# Output of a DFT surrogate for known or invented materials (not calculations)

* Pb2SnO4(MoO3) (space group P21/c): ML-r2SCAN + SOC VB spin splitting 0.00 meV
* YBiO2Se (space group P21/m): ML-r2SCAN + SOC VB spin splitting 0.00 meV